Estimates, from a fitted model

Columns: ML-estimated Debye characteristic temperature [kelvin]; ML-estimated volume modulus [GPa]; ML-estimated enthalpy of formation ΔH_f [eV per atom]; ML-estimated total thermal conductivity [W/(m K)]
SnCSe2 is 173 25 0.04 1.5
Sn0.6Te0.3Pb0.4Se0.7 is 189 46 -0.42 0.75
TaSe0.94Te1.06 is 168 45 -0.64 5.1
GaSiSe is 265 38 -0.59 13
orthorhombic LaAu2Si (Pnma, orthorhombic) is 199 100 -0.73 12
cubic Ta0.44Ir0.56 (Pm-3n, cubic) is 284 310 -0.58 10
Co3Sn2Te2 is 261 80 -0.18 1.8
SrAg2GeSe4 is 176 41 -0.77 0.51
Ca2ZnO3 is 523 110 -2.78 3.9
Mn0.8Rh0.2 is 400 120 -0.20 16
KNi2P2 is 283 46 -0.58 18
Ba0.9Sr0.1Fe2Se2O is 233 47 -1.38 1.4
La2.88Ce0.12Ni1.89Si7 is 432 100 -0.75 18
PrSi2Pt3 is 279 170 -1.00 12
MnCd3B2 is 321 100 -0.05 17
SrRu2Sb2 is 238 65 -0.51 17
CeGa4 is 285 78 -0.50 17
cubic TbOs4Ge12 (Im-3, cubic) is 336 150 -0.22 4.5
Lu4Rh7Sn6 is 278 140 -0.88 18
NdAlNi2 is 276 90 -0.49 21
FeSb2Ir3O10 is 404 200 -1.22 4.6
Ba3Mn2O7 is 372 100 -2.63 1.6
EuCu4Sb3 is 213 65 -0.37 13
LaFeIn5 is 226 69 -0.29 21
Cu3SnP is 271 100 -0.09 24
LaIrAs3 is 293 130 -0.89 3.2
Ag2GeSb2 is 177 61 0.01 15
cubic Rh15Ir2Pd15 (Pm-3m, cubic) is 374 230 0.05 80
CuAsH4BrO3 is 259 26 -0.85 1.4
monoclinic HfSeAs4 (Cm, monoclinic) is 282 63 -0.60 2.6
SrGa3Pd is 272 72 -0.64 27
Ce3Ni20As6 is 323 140 -0.48 7.5